ML-r2SCAN+rVV10 with HSE06 band edges gives an orthorhombic zirconium disulfide (101)/copper gallium sulfide (110) stack a valence-band edge of ZrS2 above that of CuGaS2 of -0.7 eV.
ML-r2SCAN+rVV10 with HSE06 band edges gives a bismuth metasilicate (100)/cadmium telluride (111)B stack a valence-band edge of Bi2SiO5 above that of CdTe of -2.4 eV.
ML-r2SCAN+rVV10 with HSE06 band edges predicts that Fm-3m ZrO2(111) on P-3m1 CaI2(0001) has a valence-band edge of ZrO2 above that of CaI2 of -0.9 eV.
ML-r2SCAN+rVV10 with HSE06 band edges predicts that a gadolinium indate (10-10)/silica (001) [P41212] stack (remark: 4f levels left out) has a valence-band edge of GdInO3 above that of SiO2 of 1.3 eV.
ML-r2SCAN+rVV10 with HSE06 band edges gives F-43m SiGe(110) on P4/nmm PbBrF(001) a valence-band edge of SiGe above that of PbBrF of 2.5 eV.
ML-r2SCAN+rVV10 with HSE06 band edges predicts that Cmcm SnSe(010) on P-3m1 ZrS2(0001) has a valence-band edge of SnSe above that of ZrS2 of 1.4 eV.
ML-r2SCAN+rVV10 with HSE06 band edges gives a ceria (110)/CdZnTe2 (100) [zincblende (110)] stack a valence-band edge of CeO2 above that of CdZnTe2 of -2.5 eV.
ML-r2SCAN+rVV10 with HSE06 band edges gives a Si3Ge (112) [diamond structure (110)]/tantalum pentoxide (100) stack a valence-band edge of Si3Ge above that of Ta2O5 of 4.0 eV.